Estimates, from a fitted model

For each compound: ML-estimated enthalpy of formation from the elements [eV/atom]; ML-estimated Young's modulus [GPa]
Mg1 Na1, 0.02, 16.2
Au1 Ge1, -0.01, 78
O3 Sc1 Tl3, -1.74, 40.3
Cu8 Ga1, -0.06, 137
HfSi0.7Zn2.3, -0.43, 181
Cd3 In3 Sb5, -0.09, 48.8
LuMg2, -0.09, 66
CeZnHg9As6O27, -1.30, 64
F2 Li5 N1, -1.83, 101
H4 Pb1 S1 Si6 (C2/c, monoclinic), -0.01, 40.4
Fe4 La1, 0.01, 103
C2 Ga1 O6 Rb1, -1.89, 77
OsBr, -0.02, 56
Cu11 Mg2, -0.06, 114
Ge2 Os1, -0.10, 242
Ag1 Hg1 S2, -0.16, 32.0